These calculated values have been blurred a little, so none is exact

{"compound": "wurtzite GaN", "space_group": "P63mc", "system": "first-neighbour pair formed by the Li_Ga substitutional defect and the F interstitial", "method": "approximate HSE06", "remark": "Li_Ga–F_i(0) can rearrange into a lower defect; Li_Ga–F_i can rearrange into a lower defect; F_i can rearrange into a lower defect", "pair binding energy (Li_Ga(-1) + F_i(+1) → Li_Ga–F_i(0)) [eV]": 2.19}
{"compound": "monoclinic ZrO2", "system": "oxygen vacancy paired with the oxygen vacancy", "method": "approximate HSE06", "fixed-charge binding energy for v_O(+1) + v_O(+2) → v_O–v_O(+3) [eV]": -0.18}